These calculated values have been blurred a little, so none is exact.

Evaluating the partition energy (inside In0.5Al0.5P less inside In0.5Ga0.5P) for an interfacial Sc impurity occupying the Al, Ga or In site in the In₀.₅Al₀.₅P-on-In₀.₅Ga₀.₅P(001) heterostructure (1.55 x 10^14 cm^-2) with approximate HSE06 gives -0.10 eV.
The approximate HSE06 prediction for the partition energy (inside Ge less inside Si) of the Ge/Si(001) heterojunction with Li incorporated interstitially at the interface (1.69 x 10^14 cm^-2) is about 0.02 eV.
The partition energy (inside Ge less inside Si0.25Ge0.75) that approximate r2SCAN assigns to S in place of Ge or Si at the interface of Ge on Si0.25Ge0.75(001) (1.59×10¹⁴ per cm²) (remark: the alloy is an ordered stand-in) is 0.2 eV.
In the case of H_i at the Al₀.₂₅Ga₀.₇₅As/GaAs(001) heterointerface (1.56 x 10^14 cm^-2), the partition energy (inside Al0.25Ga0.75As less inside GaAs) from approximate HSE06 is about 0.09 eV.
For the partition energy (inside Si0.75Ge0.25 less inside Si) for Se substituting for Ge or Si at the Si₀.₇₅Ge₀.₂₅/Si(001) heterointerface (1.69 x 10^14 cm^-2) (remark: the alloy is an ordered stand-in), the approximate r2SCAN value is about -0.11 eV.
Property: partition energy (inside Ge less inside Si); system: F as an interstitial at the interface of Ge on Si(110) (1.59×10¹⁴ per cm²); approximate r2SCAN value: -0.03 eV.
At the approximate r2SCAN level, the partition energy (inside Ge less inside Si) for the Ge/Si(111) heterojunction with Br incorporated interstitially at the interface (1.95 x 10^14 cm^-2) (remark: another sort of site lies lower) is about -0.52 eV.
Approximate HSE06 predicts the partition energy (inside Si less inside Si0.75Ge0.25) for In substituting for Ge or Si at the Si/Si₀.₇₅Ge₀.₂₅(001) interface (1.66 x 10^14 cm^-2) (remark: the alloy is an ordered stand-in) to be about 0.13 eV.
The approximate HSE06 value of the partition energy (inside Si0.5Ge0.5 less inside Si) for Zn substituting for Ge or Si at the Si₀.₅Ge₀.₅/Si(110) heterointerface (1.19 x 10^14 cm^-2) (remark: the alloy is an ordered stand-in) is -0.6 eV.
In this work, the partition energy (inside Si0.75Ge0.25 less inside Si) for Sb substituting for Ge or Si at the Si₀.₇₅Ge₀.₂₅/Si(001) heterointerface (1.69 x 10^14 cm^-2) (remark: the alloy is an ordered stand-in) at the approximate HSE06 level is about -0.17 eV.
In this work, the partition energy (inside Si0.5Ge0.5 less inside Ge) for Mg substituting for Ge or Si at the interface between Si₀.₅Ge₀.₅ and the Ge(001) substrate (1.55 x 10^14 cm^-2) (remark: the alloy is an ordered stand-in) at the approximate HSE06 level is 0.5 eV.
For the partition energy (inside Si0.5Ge0.5 less inside Si) of Tl substituting for Ge or Si at the Si₀.₅Ge₀.₅/Si(001) heterointerface (1.69 x 10^14 cm^-2) (remark: the alloy is an ordered stand-in), approximate r2SCAN yields about -0.31 eV.
In the approximate HSE06 description of the Ge/Si(111) heterojunction with Al on an interfacial Ge or Si site (1.95 x 10^14 cm^-2), the partition energy (inside Ge less inside Si) is -0.59 eV.
Within the approximate HSE06 approximation, the partition energy (inside In0.5Ga0.5P less inside GaAs) for H_i at the In₀.₅Ga₀.₅P/GaAs(001) heterointerface (1.56 x 10^14 cm^-2) takes the value about -0.29 eV.
Here the partition energy (inside Si0.5Ge0.5 less inside Ge) for Se substituting for Ge or Si at the interface between Si₀.₅Ge₀.₅ and the Ge(001) substrate (1.55 x 10^14 cm^-2) (remark: the alloy is an ordered stand-in) is given by approximate HSE06 as -0.3 eV.
Property: partition energy (inside Si0.5Ge0.5 less inside Si); system: interstitial H at the Si₀.₅Ge₀.₅/Si(001) interface (1.69 x 10^14 cm^-2) (remark: the alloy is an ordered stand-in); approximate r2SCAN value: about 0.1 eV.
Result for the P-on-As substitutional defect at the interface of Al₀.₂₅Ga₀.₇₅As on (001)-oriented GaAs (1.56 x 10^14 cm^-2), approximate HSE06 level, partition energy (inside Al0.25Ga0.75As less inside GaAs): -0.06 eV.
Question: For a substitutional Zn impurity (Al or Ga site) at the AlAs/GaAs(001) interface (1.56 x 10^14 cm^-2), what is the partition energy (inside AlAs less inside GaAs) in approximate r2SCAN? Answer: about 0.23 eV.
